{"compound": "amorphous Si43K39In18 oxide", "method": "ML-r²SCAN+rVV10", "remark": "a learned potential made the glass", "ΔE_form [eV/atom]": -2.6}
{"compound": "a-Si0.05C0.88N0.07 (mass density 2.672 g cm⁻³)", "method": "ML-r²SCAN+rVV10", "remark": "a learned potential made the glass", "ΔE_form [eV/atom]": 0.5}
{"compound": "a-Si0.73La0.23B0.04O0.14N1.15", "method": "ML-r²SCAN+rVV10", "remark": "a learned potential made the glass", "ΔE_form [eV/atom]": -1.5}
{"compound": "a-Ga77Ge16Te7", "method": "ML-r²SCAN+rVV10", "remark": "a learned potential made the glass", "ΔE_form [eV/atom]": 0.1}